| Compound | Space group | System | Method | Result |
|---|---|---|---|---|
| barium strontium calcium phosphide BaSrCa$_2$P$_5$ | Cm, no. 8 | - | ML-DFT-r2SCAN | largest longitudinal g 22 mV m/N |
| Sr$_3$Te$_2$Se | I4/mmm, no. 139 | at 300 K | ML-r2SCAN+rVV10 | lattice thermal conductivity 5.9 W/(m K) |